A machine-learned model estimated all of the following values to approximate the stated functional; they are not calculations or measurements. Some random noise has been added.

Based on surrogate r2SCAN, the work of separation (relaxed separated slabs minus the joined interface, per unit area, with the impurity on its preferred side) for Rh(111) on β-gallia-type Ga2O3(010) with 8.7 atoms/nm² of Al between them (remark: not checked against measurements) is estimated at 2.5 J/m².
The surrogate r2SCAN relaxed separation work (lower of the values for leaving the impurity on the film or on the substrate) for ζ-Fe2N-type Mo2C(110) covered first with Si impurities at 4.2e14 cm⁻² and then with Al(001) (remark: not checked against measurements) is 2.7 J/m2.
In this work, the interstitial trapping energy (energy before capture minus energy after, neutral charge states throughout) for a vacant site bordered by two Al in substitutional positions in silicon with a single Ti interstitial attached at the surrogate HSE06 level is 1.92 eV.
Note that the surrogate r2SCAN+rVV10 relaxed work of separation for an interface holding 1 ML of F between Ba(110) and rock salt-type VC(110) (remark: this method has passed no lab check, and failed one on pairs that react) is 2.04 J/m2.
For a system consisting of the Ru_i defect immediately neighbouring a single C atom replacing Ga in zinc-blende GaSb, the surrogate HSE06 binding energy (separated minus paired, all defects neutral) is 2.47 eV.
At the surrogate HSE06 level, the complex binding energy (sum of the two neutral formation energies minus that of the neutral pair) for Br at a site normally held by N with the Mn interstitial as its nearest neighbour in cubic BN is 0.3 eV.
If you need the pair stabilization energy (energy saved by combining two neutral defects into a neutral complex) for one Ti atom in an interstitial position and the Sn_B substitutional defect side by side in bulk hexagonal BN, surrogate HSE06 gives 3.0 eV.
Surrogate HSE06 puts the incremental binding energy (separate cluster and interstitial minus the combined complex, all neutral) for Ge (Fd-3m) containing the O interstitial attached to the dopant-decorated vacancy Ga3V at 3.1 eV.
The surrogate HSE06 functional places the association energy (energy released on pairing, with all species neutral) for the nearest-neighbour pair of an empty O lattice site and one Ge atom in place of a host Sn atom in SnO at 0.5 eV.
Question: For In at a site normally held by Ge at the interface of Ge(001) with an overlayer of V (bcc) (remark: an idealized interface), what is the interface segregation energy (lowest-energy interface site minus semiconductor bulk site) in surrogate r2SCAN? Answer: -1.1 eV.
